Formula & Symmetry & Theory & Predicted band gap [eV] \\
\hline
tetragonal FeYLuSbO$_{7}$ & P4$_{1}$22 & ML-HSE06 & 3.78 \\
rhombohedral MoHg$_{7}$As$_{7}$Rh$_{6}$ & R3 & ML-HSE06 & 0.00 \\
WGaGe & I4mm & ML-HSE06 & 0.00 \\
tetragonal Ga$_{4}$Cd$_{2}$SiGeAs$_{8}$ & P4$_{2}$/nnm & ML-HSE06 & 0.73 \\